These calculated values have been blurred a little, so none is exact.

For the Ru(P) alloy at 600 K, we find the approximate DFT-r2SCAN free energy change per solute atom on segregation from the bulk to grain boundaries to be about -0.96 eV.
Approximate DFT-r2SCAN free energy change per solute atom on segregation from the bulk to grain boundaries for the Cu(I) alloy at 800 K: about -1.12 eV.
Q: What is the approximate DFT-r2SCAN free energy change per solute atom on segregation from the bulk to grain boundaries for the Ni(Y) alloy at 550 K? A: about -1.67 eV.
The short answer is that the approximate DFT-r2SCAN free energy change per solute atom on segregation from the bulk to grain boundaries for the Ni(Re) alloy at 450 K is -0.10 eV.
For reference, the approximate DFT-r2SCAN free energy change per solute atom on segregation from the bulk to grain boundaries for the Ru(S) alloy at 650 K is -1.7 eV.
Question: For the Ru(Cr) alloy at 450 K, what is the free energy change per solute atom on segregation from the bulk to grain boundaries in approximate DFT-r2SCAN? Answer: about -0.32 eV.
The approximate DFT-r2SCAN functional places the free energy change per solute atom on segregation from the bulk to grain boundaries for Mo in Pt at 700 K at about -0.04 eV.
System: the Cu(Al) alloy at 850 K; functional: approximate DFT-r2SCAN; free energy change per solute atom on segregation from the bulk to grain boundaries: -0.2 eV.
